Estimated by a model fitted to DFT

* 4H-SiC [P63mc], B on C's site next to Sn on C's site: ML-HSE06 complex binding energy (Fermi level in the middle of the gap, isolated defects minus complex) 0.12 eV
* wurtzite zinc(II) oxide [P63mc, No. 186], pair made of Ag replacing Zn and Se replacing O: ML-HSE06 complex binding energy (Ag_Zn′ + Se_O^× ⇌ (Ag_Zn–Se_O)′, isolated defects minus complex) 0.2 eV
* baddeleyite-type hafnia, pair made of B replacing Hf and a Ni interstitial defect: estimated HSE06 complex binding energy (B_Hf′ + Ni_i^• ⇌ (B_Hf–Ni_i)^×, isolated defects minus complex) 1.83 eV
* corundum (aluminum oxide), pair made of Ge replacing Al and Sc replacing Al: ML-predicted HSE06 complex binding energy (Fermi level at the valence band maximum, isolated defects minus complex) -0.1 eV